{"compound": "Sr2YVO6", "space_group": "P21/c", "method": "ML-r²SCAN", "total infrared absorption intensity [km/mol]": 16381}